Estimates from a network trained on simulations (not calculations):

## Al1 As4 P3 Si4 Sr9 [P-4]
ML-r2SCAN+rVV10 results
remark: without LO-TO splitting
maximum zone-center phonon frequency (no LO-TO splitting): 465 cm⁻¹

## elemental ruthenium [P6_3/mmc], dilute limit of Ge doping
ML-r2SCAN meta-GGA results
enthalpy of solution from the pure element: 0.22 eV

## α-calcium chromite, (201) surface
ML-r2SCAN meta-GGA results
ionization potential: 3.89 eV

## Ag1 Ir2 La2 [C2/c], neutral Ir vacancy defect (Vac_Ir), iridium-rich environment
ML-r2SCAN meta-GGA results
formation enthalpy: 1.35 eV

## amorphous Si16As13Te71
ML-r2SCAN+D3 results
remark: a learned potential made the glass
formation energy: 0.07 eV atom⁻¹

## FeB4 on Si(111)
ML-r2SCAN with HSE06 band edges results
remark: this method failed a lab check
n-type Schottky barrier height: 0.52 eV

## film of TaSi2 on 3C-SiC(110)
ML-r2SCAN meta-GGA results
energy per unit interface area: 2.87 J/m^2

## Ir1 Mn1 P8 [P-1]
ML-r2SCAN meta-GGA results
m_h*: 0.80 m₀

## Cu1 O2 Rh1 [P-3m1], T = 300 K
ML-r2SCAN meta-GGA results
isotopically pure κ_ph: 83 W/(m K)

## Y2TiAl3CrNi3 [P1]
ML-r2SCAN meta-GGA results
plasma frequency: 1.91 eV

## Co4Ge3Pa5 [Pca21], (010) surface
an ML model of the study of adsorption in HSE06+D4 (starting from r2SCAN's structures) results
sulfur adsorption energy E_ads at the HSE06-D4 level: -3.01 eV

## Cr1 F6 K1 Zn1 [P2_1/c]
ML-r2SCAN+U results
bulk elastic modulus: 47.2 GPa

## interface between Ni(111) and Ti-terminated 312 MAX-type Ti3SiC2(0001)
ML-r2SCAN+rVV10 results
remark: this method failed a lab check
work of separation: 5.30 J/m^2

## N2 Si1 Sr1 [Cmce], Si on the N site (Si_N)
ML-r2SCAN with HSE06 band edges results
remark: further charges may be stable
E(0/-) - E_VBM: 2.05 eV

## film of Pt7Cu on 3C-SiC(001)
ML-r2SCAN with HSE06 band edges results
remark: this method failed a lab check
n-type Schottky barrier height: 0.73 eV

## ordered Ti0.75Zr0.25Pd3 [P4/mmm]
ML-r2SCAN meta-GGA results
predicted band gap: 0.00 eV

## interface between Pb(001) and TiO2-terminated cubic perovskite-type BaTiO3(001)
ML-r2SCAN+rVV10 with HSE06 band edges results
n-type Schottky barrier height: 0.03 eV

## Pt2 Y1 Zn2 [P4/nmm], (101) surface
ML-r2SCAN meta-GGA results
γ_surf: 1.35 J/m^2

## In0.5Ga0.5As0.9375Sb0.0625/In0.375Al0.625P heterostructure, (001) orientation, at the in-plane lattice constant of GaAs
ML-HSE06 + SOC results
remark: this method failed a lab check
band offset CBM(In0.375Al0.625P) − CBM(In0.5Ga0.5As0.9375Sb0.0625): 0.43 eV

## Nb3 Te4 [Pnnm], (011) surface
ML-r2SCAN+rVV10 results
electron work function: 4.49 eV

## Ta14W19Zr67 metallic glass
ML-r2SCAN meta-GGA results
remark: a learned potential made the glass
formation energy: 0.21 eV atom⁻¹

## O6 Pd2 Pt1 Zn1 [Cmmm], (151) surface
ML-RPBE results
RPBE-calculated hydrogen adsorption energy ΔE_H*: -1.43 eV

## Tl2SiCl6 [Fm-3m]
ML-r2SCAN+rVV10 results
average electron effective mass: 0.49 m₀

## TbAs(100) [Fm-3m] on LaRhO3(100) [Pnma], coincidence cell 2
ML-r2SCAN+rVV10 results
remark: this method failed a lab check
work of separation: 1.86 J/m^2